# Output of a DFT surrogate

With ML-r2SCAN+rVV10 with HSE06 band edges, we obtain for V(110) on CaMoO4(001) (scheelite structure) an electron barrier of 0.6 eV.
Calculations on AgMg(110) on B-ended TiB2(0001) (aluminium diboride structure) with ML-r2SCAN+rVV10 (remark: this method failed a lab check) yield a work of separation of 3.3 J/m².
Calculations on amorphous Co60B29P5Fe6 with ML-r2SCAN (remark: a learned potential made the glass) yield a formation energy of -0.1 eV/atom.
Calculations on Hg10S3Se9Y in P-4 with ML-HSE06+D3 yield a predicted band gap of 0.0 eV.
With ML-r2SCAN, we obtain for As4Lu2MgTi in I4/mmm a shear modulus of 57 GPa.
With ML-r2SCAN on a learned potential's paths, we obtain for migration of the Sr interstitial in strontium metatantalate in P-31m (ion charge: 2, path: the easiest) a migration barrier of 1.4 eV.
Calculations on Li3Pt2Rh2 in P3m1 with ML-r2SCAN yield a predicted band gap of 0.0 eV.
With ML-r2SCAN, we obtain for Al2O5Sr2 in Ima2 a static dielectric constant of 13.
With an ML model of a dielectric-dependent hybrid+SOC, we obtain for the Y0.5Bi0.5ScO3/Ba0.5Sr0.5HfO3 heterojunction (substrate: SrZr0.75Sn0.25O3(001)) (remark: this method failed a lab check) a hole barrier from the first layer into the second of 1.2 eV.
Calculations on AuMn12N6Sb2Sn3 in P-6m2 with ML-r2SCAN yield a formation energy of -0.3 eV/atom.
Calculations on a-Al0.73Ta0.27O1.77 with ML-r2SCAN (remark: a learned potential made the glass) yield a predicted gap with tail states of 3.9 eV.
With ML-r2SCAN+rVV10, we obtain for Ba4La3Bi10Sb3 in Immm a shear modulus of 18 GPa.
With ML-r2SCAN+rVV10, we obtain for 1L-PdS2/MoSi2(110) a unrelaxed work of separation of 1.6 J/m².
Calculations on In2MgN7ReSiZn in I-42m with ML-HSE06 yield an electronic permittivity of 6.0.
Calculations on amorphous SiO2/HfO2 with an oxide layer of 50% Ba and 50% In with ML-r2SCAN (remark: a learned potential made the glass; this method failed a lab check; the HfO2 is largely crystalline) yield a threshold shift of -0.91 V.
Calculations on the (0001) facet of Mn3SiSn2 in P6/mmm with ML-RPBE yield an adsorption energy of H by RPBE of -0.6 eV.